Neural-network predictions for known or invented materials (not calculations)

Calculations on a film of monoclinic AlGa₃N₄(010) [wurtzite (11-20)] on TiO₂(110) (P4₂/mnm) with ML-r2SCAN+rVV10 with HSE06 band edges yield a VBM of the film relative to the substrate of 1.3 eV.
Calculations on Fm-3m CsF(100) on Pca21 PtGeSe(010) with ML-r2SCAN+rVV10 with HSE06 band edges yield a VBM of the film relative to the substrate of -1.4 eV.
With ML-r2SCAN+rVV10 with HSE06 band edges, we obtain for Pa-3 ZnSe2(110) on F-43m CdSe(110) a VBM of the film relative to the substrate of 0.6 eV.
Calculations on a film of tetragonal ThOS(001) on rhombohedral LiCoO₂(10-14) with ML-r2SCAN+rVV10 with HSE06 band edges yield a VBM of the film relative to the substrate of 0.1 eV.
Calculations on a film of orthorhombic RuGa₂(111) on cubic BeSe(110) with ML-r2SCAN+rVV10 with HSE06 band edges yield a VBM of the film relative to the substrate of 2.0 eV.
Calculations on R-3c Al2O3(01-12) on Pn-3m Cu2O(111) with ML-r2SCAN+rVV10 with HSE06 band edges yield a VBM of the film relative to the substrate of -2.7 eV.
Calculations on a film of 2H delafossite AgAlO₂(10-10) on chalcopyrite AgGaTe₂(110) with ML-r2SCAN+rVV10 with HSE06 band edges yield a VBM of the film relative to the substrate of -1.9 eV.
With ML-r2SCAN+rVV10 with HSE06 band edges, we obtain for a film of cubic La₂O₃(110) on rhombohedral Ba₂NF(10-14) a VBM of the film relative to the substrate of -2.5 eV.